Approximate values from a learned model for possibly hypothetical materials (not simulated directly).

formula	space group	theory	Debye-averaged speed of sound [km s⁻¹]
La2OSe2	P212121	ML-r2SCAN+rVV10	2.48
Nb4MoH9S	R3m	ML-r2SCAN+rVV10	3.61
intermetallic MgZr2Co3	P4/mmm	ML-DFT (r2SCAN)	3.46
Hf5Sn4O	C2/m	ML-DFT (r2SCAN)	2.38
Ga6CuSn4Au6	Imm2	ML-DFT (r2SCAN)	1.58
Ba3LaP3	Pnma	ML-r2SCAN+rVV10	2.23
indium rhenium oxide (In5Re2O12)	C2/m	ML-DFT (r2SCAN)	3.20
GaSb3(PO4)6	R3	ML-DFT (r2SCAN)	4.18
intermetallic Y3Rh2GaZn3	P-62m	ML-DFT (r2SCAN)	2.38
Ca4HfSi3MoO14	P-1	ML-DFT (r2SCAN)	4.23
Co3Ga4O6F6	I-43m	ML-r2SCAN+U	3.59
KHTeO3	P-1	ML-DFT (r2SCAN)	2.18